Estimated by a model fitted to DFT

We ran ML-estimated r²SCAN+rVV10 on hexagonal Ti₃Al(101̄0)/tetragonal SnO₂(101) (remark: this method failed a lab check: work of separation) and found that its work of separation is 5.6 J/m².
When cubic Rh(100)/tetragonal ZrO₂(100) is calculated with ML-estimated r²SCAN+rVV10 (remark: this method failed a lab check: work of separation), the work of separation is 1.8 J/m².
When hexagonal GaN(112̄0)/orthorhombic LaGaO₃(100) is calculated with ML-estimated r²SCAN+rVV10, the work of separation is 1.6 J/m².
When cubic LaH₂(111)/orthorhombic AgCuS(100) is calculated with ML-estimated r²SCAN+rVV10 (remark: this method failed a lab check: work of separation), the work of separation is 1.6 J/m².
We ran ML-estimated r²SCAN+rVV10 on P21212 Pd7Se4(110) on P63/mmc Ti3SiC2(0001) and found that its work of separation is 4.5 J/m².
When R-3c Ni3C(01-12) on Pnma Ca2Si(100) is calculated with ML-estimated r²SCAN+rVV10 (remark: this method failed a lab check: work of separation), the work of separation is 2.7 J/m².
We ran ML-estimated r²SCAN+rVV10 on Pmmn CuTe(001) on Pm-3m YPd3(100) and found that its work of separation is 1.9 J/m².
When cubic Pd(110)/GaSe(0001) [P6̄m2] is calculated with ML-estimated r²SCAN+rVV10 (remark: this method failed a lab check: work of separation), the work of separation is 1.1 J/m².